Estimates for ideal, clean interfaces

cubic ZrRh₃(110) deposited on rhombohedral Ni₃S₂(101̄1)
functional: ML-estimated r²SCAN+rVV10
ideal work of separation (W_sep): 2.88 J/m2

hexagonal Be(0001) deposited on cubic YPt₃(100)
functional: ML-estimated r²SCAN+rVV10
ideal work of separation (W_sep): 4.59 J/m2

I41/amd YSi2(103) on P63/mmc Ru(0001)
functional: ML-estimated r²SCAN+rVV10
ideal work of separation (W_sep): 3.73 J/m2

P63/mcm Hf5Si3(0001) on R-3m LiRhO2(0001)
functional: ML-estimated r²SCAN+rVV10
remark: this method failed a lab check: work of separation
ideal work of separation (W_sep): 2.3 J/m2

cubic KZnF₃(100) deposited on orthorhombic CsPbBr₃(010)
functional: ML-estimated r²SCAN+rVV10
ideal work of separation (W_sep): 0.82 J/m2

hexagonal Yb₃Si₅(101̄1) deposited on Ruddlesden-Popper Ba₂ZrS₄(001)
functional: ML-estimated r²SCAN+rVV10
remark: this method failed a lab check: work of separation
ideal work of separation (W_sep): 0.84 J/m2

fcc Pb(111) deposited on orthorhombic Co₂Si(100)
functional: ML-estimated r²SCAN+rVV10
ideal work of separation (W_sep): 2.62 J/m2

Fm-3m LuN(100) on F-43m AlAs(110)
functional: ML-estimated r²SCAN+rVV10
ideal work of separation (W_sep): 0.79 J/m2